Surrogate-model predictions

Compound & Symmetry & Case & Method & Migration barrier [eV] \\
\hline
WC-type TaN & P$\bar{6}$m2 & vacancy-mediated P diffusion on the Ta sublattice & surrogate r2SCAN & 3.75 \\
zinc-blende ZnS & F$\bar{4}$3m & vacancy-mediated Sn diffusion on the Zn sublattice, net charge 0 & estimated HSE06 & 1.68 \\
zinc-blende ZnTe & F$\bar{4}$3m & interstitial Pt diffusion, net charge 0 & ML-predicted HSE06 & 0.64 \\
diamond-cubic C & Fd$\bar{3}$m & vacancy-mediated Br diffusion on the C sublattice, singly negative & ML-predicted r2SCAN & 8.9 \\
bixbyite Y$_{2}$O$_{3}$ & Ia$\bar{3}$ & interstitial P diffusion, net charge +5 & surrogate r2SCAN & 2.7 \\
diamond-cubic Si & Fd$\bar{3}$m & interstitial Lu diffusion, singly positive & ML-predicted r2SCAN & 1.82 \\
wurtzite BeO & P6$_{3}$mc & interstitial W diffusion, net charge 0 & ML-estimated r2SCAN & 1.97 \\
rutile GeO$_{2}$ & P4$_{2}$/mnm & interstitial In diffusion, singly positive & estimated r2SCAN & 0.71 \\